Estimates, from a fitted model

# ML-estimated band gap [electron volts]; ML-estimated formation enthalpy per atom [eV/at.]; ML-estimated thermal conductivity κ [W/m·K]; ML-estimated static dielectric constant ε(0); ML-estimated Debye temperature θ_D [K]
CdAg2(FS3)2: 2.2, -0.58, 0.69, 9, 190
Rb2Gd6Mn2Se3O14: 3.2, -2.74, 1.46, 13, 300
Ag8SiSe6: 1.1, -0.23, 0.247, 14, 150
Sb4Pd(TeO3)4: 2.2, -1.12, 1.86, 18, 240
KSrCS3F: 4.1, -1.64, 1.15, 10, 250
Cs2MgS2: 4.0, -1.53, 0.81, 8, 170
KB3P2Se10: 2.5, -0.36, 1.41, 9, 180
Cd0.83Zn0.17Te0.96Se0.04: 1.6, -0.53, 2.06, 10, 170
Ga1.65Cu0.59S2.41: 2.4, -0.85, 3.79, 9, 350
Ga0.1Al1.9In4O9: 4.0, -2.38, 7.3, 11, 510
FeB1.95Sb0.05O4: 3.5, -2.37, 7.7, 8, 740
Cu1.85Zn0.66Cd0.44Si0.03Sn0.97S4.1: 1.5, -0.57, 2.43, 11, 290
InHg4As1.7Br4.3: 2.0, -0.51, 0.352, 16, 120
CsSn3ClO4: 2.9, -1.74, 1.22, 11, 210
YbCrSe3: 0.61, -1.32, 1.47, 17, 240
Cs6SeBr4: 4.0, -1.86, 0.55, 6.4, 130
Cd0.87Cu0.13O: 2.2, -1.22, 4.07, 16, 310
AlAs0.75N0.25: 1.6, -0.68, 9.4, 12, 430
NdTlSe2: 1.5, -1.52, 1.07, 23, 180
Gd3.57Sc0.43S6: 2.1, -2.31, 1.26, 21, 290
tetragonal AgNaHgGeS4 (I-4): 2.1, -0.52, 0.50, 11, 190
SrLa2Hf3O10: 5.3, -3.82, 1.96, 23, 450
Sn2SbS1.7Se0.3I3: 1.6, -0.40, 0.486, 35, 150
orthorhombic Ag2SiSe3 (Cmc21): 1.9, -0.33, 0.221, 10, 180